Surrogate-model predictions

| formula | space group | system | method | result |
|---|---|---|---|---|
| 4H-SiC | - | 1NN complex of an extra C atom between lattice sites with the Ga-on-C substitution | ML-HSE06 | binding energy with pair and constituents neutral 1.91 eV |
| anatase TiO2 | - | interstitial H next to interstitial K | ML-HSE06 | binding energy (positive if they attract) (H_i(+1) + K_i(+1) → H_i–K_i(+2)) -0.04 eV |
| hexagonal La2O3 | P-3m1 | Ca in place of one La atom paired with a N interstitial | surrogate HSE06 | binding energy (positive if they attract) (Ca_La(0) + N_i(+3) → Ca_La–N_i(+3)) 1.25 eV |
| monoclinic HfO2 | - | complex of Fe on the Hf site and a H_i interstitial | ML-HSE06 | binding energy (attraction positive) for Fe_Hf(+1) + H_i(+1) → Fe_Hf–H_i(+2) -0.09 eV |
| zinc-blende SiGe | F-43m | first-neighbour pair formed by substitutional Bi on the Si site and interstitial Ni, an ordered alloy | ML-estimated HSE06 | fixed-charge binding energy (q = +1) 0.05 eV |
| wurtzite AlN | - | 1NN complex of C at a site normally held by Al with the O_N substitutional defect | ML-HSE06 | complex binding energy with E_F at the valence band's top 0.2 eV |
| β-Ga2O3 | - | Cl-on-O substitution paired with substitutional P on the O site at nearest-neighbour distance | surrogate HSE06 | equilibrium binding energy at mid-gap -0.13 eV |
| diamond cubic Si | Fd-3m | interstitial Co next to interstitial Si | ML-estimated HSE06 | fixed-charge binding energy for Co_i(0) + Si_i(-1) → Co_i–Si_i(-1) 1.71 eV |
| alpha-quartz GeO2 | P3121 | Y at a site normally held by Ge immediately neighbouring the Cl interstitial | surrogate HSE06 | Fermi-level-dependent binding energy at the conduction band's bottom 0.34 eV |
| cubic InP | F-43m | complex of a Ga atom occupying a P site and substitutional Ti on the In sublattice | ML-estimated HSE06 | Fermi-level-dependent binding energy at the valence band's top -0.06 eV |
| wurtzite GaN | P6<sub>3</sub>mc | hydrogen in an interstitial position neighboring vanadium in an interstitial position | estimated HSE | binding energy (positive if they attract) (H_i(+1) + vanadium_i(+2) → H_i–vanadium_i(+3)) -0.58 eV |
| α-Al2O3 | R-3c | nearest-neighbour configuration of the Be_Al substitutional defect and the Lu-on-Al substitution | ML-predicted HSE06 | pair binding energy at total charge +2 0.54 eV |